Approximate values from a learned model for possibly hypothetical materials (not calculations)

ML-HSE06 predicts that MnSn2Te3 [Pnma] has a predicted band-gap energy of 0.85 eV.
ML-HSE06 gives WMo3N6 [P6_3/mcm] a predicted band-gap energy of 0.03 eV.
ML-HSE06 gives Cs15Rb5Po4As3P [Cm] a predicted band-gap energy of 0.96 eV.
ML-HSE06 gives C15H18O3S [P2_1] a predicted band-gap energy of 4.71 eV.
ML-DD-r2SCANH with spin-orbit coupling gives Ba3SiTeSe4 [I4/mcm] a predicted band-gap energy of 2.93 eV.
ML-HSE06 predicts that Lu2TlSnBi2Cl3F12 [P-1] has a predicted band-gap energy of 4.04 eV.
ML-GW (G₀W₀@r2SCAN) predicts that Ba2GeO4 [I4/mmm] has a predicted band-gap energy of 4.58 eV.
ML-HSE06 gives Li8OBr3Cl3 [R-3m] a predicted band-gap energy of 5.69 eV.
ML-HSE06 predicts that TiW4Cr [C2/m] has a predicted band-gap energy of 0.00 eV.
ML-HSE06 gives La2Ni2RhP [P-6m2] a predicted band-gap energy of 0.00 eV.
ML-HSE06 gives CsTlO2 [R-3m] a predicted band-gap energy of 1.99 eV.
ML-GW (G₀W₀@r2SCAN) predicts that Ge2SeTe [P-4m2] has a predicted band-gap energy of 0.48 eV.
ML-HSE06 predicts that CaMgSnO4 [Imma] has a predicted band-gap energy of 4.19 eV.
ML-HSE06 predicts that La4Cu4Sb2MoS14 [I-42m] has a predicted band-gap energy of 1.20 eV.
ML-HSE06 predicts that Na2SmGeO4 [I-42m] (remark: 4f levels left out) has a predicted band-gap energy of 1.45 eV.
ML-HSE06 predicts that Tb2YIn3Rh12 [P-1] (remark: 4f levels left out) has a predicted band-gap energy of 0.00 eV.
ML-HSE06 gives Co4OSn5 [Pmmm] a predicted band-gap energy of 0.00 eV.
ML-HSE06 predicts that YNbO4 [P-1] has a predicted band-gap energy of 5.15 eV.
ML-HSE06 predicts that C14H17ClN2 [P2_1] has a predicted band-gap energy of 4.46 eV.
ML-HSE06 gives Sr2Ta4MnAl4VSn4 [P-6m2] a predicted band-gap energy of 0.00 eV.
ML-DD-r2SCANH with spin-orbit coupling gives C28H18N4O4S4 [P-1] a predicted band-gap energy of 2.57 eV.
ML-HSE06 predicts that C16H17NO3S [P-1] has a predicted band-gap energy of 4.11 eV.
ML-HSE06 gives In6GeSb4Se5 [C2] a predicted band-gap energy of 0.87 eV.
ML-HSE06 predicts that CoNi6Te16Ir [R3m] has a predicted band-gap energy of 0.00 eV.
ML-GW (G₀W₀@r2SCAN) gives Ca3Pb10W3I4O20 [R-3] a predicted band-gap energy of 3.37 eV.
ML-HSE06 gives Am2AgS3O6 [P31c] a predicted band-gap energy of 0.04 eV.
ML-HSE06 predicts that Rb2NaUS4 [P2/m] has a predicted band-gap energy of 2.36 eV.
ML-HSE06 predicts that RbLiOsO3 [P2_1/m] has a predicted band-gap energy of 2.27 eV.
ML-HSE06 gives Ti5Cu6S2 [C2/m] a predicted band-gap energy of 0.00 eV.
ML-HSE06 gives CaScMo2O8 [I-4] a predicted band-gap energy of 1.45 eV.
ML-HSE06 gives BPd [P2_13] a predicted band-gap energy of 0.00 eV.
ML-HSE06 predicts that Rb2Ta2WTeO12 [C2/m] has a predicted band-gap energy of 4.25 eV.